Estimates, from a fitted model

ML-estimated band gap energy [eV]:
Rb2BaTa2O7: 3.73
CeKTeO: 2.22
Cs2SnHgSe4: 2.14
YSnIrS4: 1.28
Ba2Sm0.97Fe0.03TaO6: 3.45
TlY(TeO3)2: 3.24
WSO4: 3.33
Zn2GaAgN4: 1.78
Ba2CuAs4O11: 2.78
Na3ScV2O8: 3.44
Cs2Te2O7: 3.12
Al0.99Ga0.01C3NSeOCl5: 3.82
Cs2TiNa2O4: 4.37
monoclinic Al0.48Y1.26La0.2In0.06O3 (C2/m): 5.80
Cs2AgBi0.43Sb0.57I6: 1.74
hexagonal Zn1.535Ba0.15In2.21S5 (P63mc): 2.93
Li2Cd3(SO3)4: 4.97
monoclinic Si(SeO3)2 (P21/c): 5.73
RbBiSnSiS6: 2.01
SnBiTe3: 0.17
Ba0.74Sr1.26ZnWO6: 3.60
YOBr0.27I0.73: 4.69
NaGaSe2: 2.93
Pb0.94Ba0.06Se0.937S0.059: 0.34
ReO4: 3.79
MgSnO3 (R-3): 4.65
K0.8Na0.2F: 10.34
KSrP3O9: 7.60
BrCu7GeS5: 1.72
Ge0.27Sn0.73Te: 0.35
Zn0.1Mn2.9O4: 2.18
BiBr3O9: 3.83